crystal  space group  system  functional  remark  E$_{vac}$ − E$_{VBM}$ [eV]
Rb2Ge2S5  C2/c  (100) surface  ML-r²SCAN  -  5.52
(11$\bar{2}$0)-oriented Be$_{5}$TeS$_{4}$ surface  P3m1  -  ML-r²SCAN+rVV10  -  5.44
(10$\bar{1}$)-oriented NaMoAsS surface  Pm  -  ML-r²SCAN  -  3.83
BaSr2SiGe2O9  Cmmm  (131) surface  ML-r²SCAN  -  5.80
dirubidium molybdate (Rb$_{2}$MoO$_{4}$)  Pnma  (100) face  ML-r²SCAN  -  5.75
LiGeBiO4  P41  (102) surface  ML-r²SCAN  -  6.00
lithium yttrium double tungstate (LiYW$_{2}$O$_{8}$)  P2/c  (100) face  ML-r²SCAN  -  7.43
MgZnP4  P41  (102) surface  ML-r²SCAN  -  4.92
MgHgZn2Te4  I-42m  (102) surface  ML-r²SCAN+rVV10  -  5.53
RbLiMgPo2  I-4m2  (100) surface  ML-r²SCAN+rVV10  -  4.77
(110)-oriented MgGa$_{2}$SnH$_{4}$ surface  Pmn2$_{1}$  -  ML-r²SCAN  -  4.99
(120)-oriented AgVSe$_{2}$ surface  Pbcm  -  ML-r²SCAN+D4  -  5.18
K6Na4Hf3Sn2Te15  P1  (102) surface  ML-r²SCAN+rVV10  -  4.44
(130)-oriented KHo$_{2}$CuSe$_{4}$ surface  Cmcm  -  ML-r²SCAN  4f levels left out  4.53
orthorhombic MgCuO2(120) slab  No. 33  -  ML-r²SCAN+rVV10  -  4.74
(012)-oriented Na$_{3}$LiSn$_{2}$O$_{6}$ surface  P$\bar{1}$  -  ML-r²SCAN  -  5.28